Machine-learning estimates, not calculations

Within ML-predicted r2SCAN+rVV10, Mo3Al2C(100) [P4132] on AuZn(100) [Pm-3m] is found to have an interface separation energy of 3.32 J/m^2.

Within ML-predicted r2SCAN+rVV10, Pt2Si(112) [I4/mmm] on Th(100) [Fm-3m] is found to have an interface separation energy of 3.74 J/m^2.

Within ML-predicted r2SCAN+rVV10, Cmcm Sr2Ta2O7(010) on P63mc InN(11-20) is found to have an interface separation energy of 0.77 J/m^2.

Within ML-predicted r2SCAN+rVV10, I4/mcm Zr2Si(101) on Cmcm CrB(111) is found to have an interface separation energy of 3.7 J/m^2.

NaMgF3(001) [Pnma] on Ga2AsP(112) [P-4m2] [zincblende (110)] was studied in ML-predicted r2SCAN+rVV10, where its interface separation energy equals 0.84 J/m^2.

Nb3Pt(100) [Pm-3n] on NaScO2(10-14) [R-3m] was studied in ML-predicted r2SCAN+rVV10 (remark: this method failed a lab check: work of separation), where its interface separation energy equals 1.31 J/m^2.

Within ML-predicted r2SCAN+rVV10, NiAl(110) [Pm-3m] on ZrGeTe4(010) [Cmc21] (remark: this method failed a lab check: work of separation) is found to have an interface separation energy of 0.6 J/m^2.

Within ML-predicted r2SCAN+rVV10, Hf3AlN(001) [Cmcm] on PtTe(0001) [R-3m] is found to have an interface separation energy of 1.87 J/m^2.

Within ML-predicted r2SCAN+rVV10, PdSi(111) [Pnma] on TaTe4(100) [P4/mcc] is found to have an interface separation energy of 0.98 J/m^2.

YbSi2(11-20) [P6/mmm] on Dy(10-11) [P63/mmc] was studied in ML-predicted r2SCAN+rVV10, where its interface separation energy equals 2.24 J/m^2.

Within ML-predicted r2SCAN+rVV10, Pnma TiB(101) on Pnnm InS(100) (remark: this method failed a lab check: work of separation) is found to have an interface separation energy of 3.1 J/m^2.

Cu(001) bonded to GeO2(110) (rutile type) was studied in ML-predicted r2SCAN+rVV10 (remark: this method failed a lab check: a work of adhesion's change between two substrates), where its work of interfacial separation per unit area equals 1.48 J/m^2.